Surrogate-model predictions

Within estimated r²SCAN+rVV10, the Nb2AlC (0001) (P6_3/mmc)/Ir (110) (Fm-3m) interface is found to have a work of separation of 6.62 J/m².